Estimates, from a fitted model

For each compound: ML-estimated enthalpy of formation [eV atom⁻¹]; ML-estimated thermal conductivity [W/(cm K)]; ML-estimated hardness H [gigapascals]; ML-estimated atomic volume [Å³]; ML-estimated melting point [K]
Ti2PCo: -1.0 0.170 10.2 13.7 1973
BaLa2Se4: -2.3 0.0107 2.34 29 1872
Co2O: -0.69 0.186 4.58 10.4 1550
Cu2B2S5 (P-1): -0.43 0.0346 3.90 16.8 1001
PtSe2Cl6: -0.46 0.0150 1.03 27 463
Gd2I3: -1.4 0.0086 1.22 37 1250
Cs2NaGdI6: -1.7 0.0051 0.64 46 909
Co3S2: -0.41 0.053 3.86 13.1 1340
Rb2CrCl6: -1.7 0.0087 1.07 27 703
LaMn3: -0.08 0.0340 3.70 19.0 1314
FeBi2O4: -1.4 0.0193 2.77 15.5 1196
Se8Ga: -0.19 0.0109 0.85 28 579
ClBr: -0.12 0.0124 0.459 31 219
EuH3: -0.55 0.0491 3.64 11.5 961
MnRu: -0.09 0.385 4.42 13.4 1870
SeF2: -1.4 0.0159 1.47 17.3 380